Estimates, from a fitted model

For each compound: ML-estimated formation enthalpy [eV/at.]; ML-estimated Debye temperature [K]; ML-estimated bulk modulus [gigapascals]; ML-estimated thermal conductivity [W/(m K)]; ML-estimated coefficient of thermal expansion [10⁻⁶/K]
C2/c SrBr2(Na2O)2, -2.0, 289, 34.4, 1.7, 25.6
FeCuO3, -1.2, 487, 148, 6.8, 9.7
Li3Mo2NaO8, -2.2, 413, 50.1, 2.6, 21.7
Eu3CrS2O12, -2.6, 379, 95, 4.0, 9.1
KCdBr3, -1.5, 155, 20.2, 0.56, 30.2
TaO4, -2.0, 292, 54, 4.4, 12.6
SrH4F2O2, -2.1, 370, 39.6, 1.5, 23.0
Gd4Ge3Se12, -1.3, 210, 48.8, 1.0, 11.6
Fe2Te2.95Mo0.05H15.5O19.75, -1.1, 404, 42.7, 2.0, 18.2
Cs4SnI3Br3, -1.6, 103, 10.2, 0.27, 37.4
GePt7, -0.14, 213, 264, 14, 9.7
CeGd6Si7O25, -3.5, 459, 139, 3.1, 5.3
LaAlBr6, -1.9, 151, 20.3, 0.70, 24.4
Al(HCo)3, -0.18, 598, 156, 17, 13.2
BaCeSn2Br2O12, -1.5, 292, 51, 1.7, 15.7
Rb3H5Zn, -0.30, 216, 12.9, 1.6, 28.5